Neural-network predictions (not first-principles results):

With ML-r2SCAN+rVV10, we obtain for potassium yttrium scandium sulfide (K<sub>3</sub>Y<sub>2</sub>ScS<sub>6</sub>) (C2) an effective electron mass in the c direction of 0.83 mₑ.
Calculations on AgC<sub>2</sub>N<sub>3</sub> (Pnma) with ML-r2SCAN+rVV10 yield an effective electron mass in the c direction of 1.46 mₑ.
Calculations on sodium yttrium molybdenum oxide (NaYMo<sub>2</sub>O<sub>8</sub>) (P-3) with ML-r2SCAN meta-GGA yield an effective electron mass in the c direction of 5.4 mₑ.
With ML-r2SCAN+U, we obtain for MnHf(SO4)3 (R3c) an effective electron mass in the c direction of 4.2 mₑ.
Calculations on thallium lanthanum selenide (TlLaSe<sub>2</sub>) (R-3m) with ML-r2SCAN+rVV10 yield an effective electron mass in the c direction of 2.33 mₑ.
Calculations on ordered KI<sub>0.5</sub>Br<sub>0.5</sub> (R-3m) with ML-r2SCAN+rVV10 yield an effective electron mass in the c direction of 0.35 mₑ.
Calculations on La2ScSbO7 (Imma) with ML-r2SCAN meta-GGA yield an effective electron mass in the c direction of 0.58 mₑ.
Calculations on Cs<sub>3</sub>K<sub>3</sub>Mg<sub>3</sub>Ag<sub>3</sub>P<sub>5</sub> (R3c) with ML-r2SCAN+rVV10 yield an effective electron mass in the c direction of 0.53 mₑ.
Calculations on Sr(OH)Br (P6<sub>3</sub>mc) with ML-r2SCAN meta-GGA yield an effective electron mass in the c direction of 0.38 mₑ.
Calculations on Rb<sub>3</sub>AsO<sub>3</sub>Te (R3c) with ML-r2SCAN meta-GGA yield an effective electron mass in the c direction of 0.46 mₑ.
Calculations on CNSOF<sub>5</sub> (P-1) with ML-r2SCAN meta-GGA yield an effective electron mass in the c direction of 8.8 mₑ.
Calculations on Bi<sub>8</sub>Te<sub>4</sub>Se<sub>5</sub>O<sub>15</sub> (P-1) with ML-r2SCAN+rVV10 yield an effective electron mass in the c direction of 0.87 mₑ.
Calculations on Pd<sub>2</sub>GeO<sub>6</sub> (Pnnm) with ML-r2SCAN meta-GGA yield an effective electron mass in the c direction of 1.05 mₑ.
Calculations on Y(C2N3)(CN2) (Pnma) with ML-r2SCAN+rVV10 yield an effective electron mass in the c direction of 1.51 mₑ.
With ML-r2SCAN+rVV10, we obtain for Zr<sub>3</sub>WC<sub>2</sub>O<sub>13</sub> (I4/mmm) an effective electron mass in the c direction of 4.4 mₑ.
With ML-r2SCAN+rVV10, we obtain for KVReAg<sub>5</sub>Cl<sub>11</sub> (R3m) an effective electron mass in the c direction of 6.0 mₑ.
With ML-r2SCAN+U+rVV10, we obtain for K2MoOF5 (I4mm) an effective electron mass in the c direction of 11.5 mₑ.
Calculations on K2Ge3Cl8 (C2/m) with ML-r2SCAN+rVV10 yield an effective electron mass in the c direction of 1.26 mₑ.
Calculations on Ca<sub>2</sub>ScBSe<sub>5</sub> (Cmc2<sub>1</sub>) with ML-r2SCAN meta-GGA yield an effective electron mass in the c direction of 0.87 mₑ.
Calculations on Ni<sub>2</sub>MnSiSe<sub>4</sub> (I-42m) with ML-r2SCAN meta-GGA yield an effective electron mass in the c direction of 1.48 mₑ.
Calculations on Fr<sub>6</sub>As<sub>3</sub>AuSeCl<sub>16</sub> (Pnma) with ML-r2SCAN+rVV10 yield an effective electron mass in the c direction of 1.14 mₑ.
With ML-r2SCAN+rVV10, we obtain for potassium rubidium beryllium bromide (K<sub>2</sub>Rb<sub>4</sub>Be<sub>3</sub>Br<sub>12</sub>) (P-1) an effective electron mass in the c direction of 0.40 mₑ.
Calculations on K<sub>2</sub>ZnSiSe<sub>4</sub> (P1) with ML-r2SCAN+rVV10 yield an effective electron mass in the c direction of 0.39 mₑ.
With ML-r2SCAN meta-GGA, we obtain for WGaBiO6 (P-31c) an effective electron mass in the c direction of 0.61 mₑ.